Machine-learning estimates, not calculations

crystal, symmetry, case, functional, remark, result
MgO, Fm-3m, "C on O's site next to interstitial vanadium (V, which isn't a vacancy)", estimated HSE06 hybrid DFT, shallow levels aren't counted, (0/1-) defect level above the top of the valence band 5.12 eV
rutile titanium dioxide, -, interstitial Mn next to a B atom occupying a Ti lattice site, surrogate HSE06 hybrid DFT, -, "Eb ((B(Ti)-Mn(i)) (q = +3) from B(Ti) (q = -1) + Mn(i) (q = +4), positive if bound) 1.43 eV"
GaAs (gallium arsenide), -, "Ga-vacancy-assisted migration of Ga-site Nb, singly negative", surrogate r2SCAN meta-GGA, -, migration barrier 2.04 eV
m-zirconia, -, interstitial N next to interstitial Li, surrogate HSE06 hybrid DFT, shallow levels aren't counted, (2+/0) defect level above the top of the valence band 2.27 eV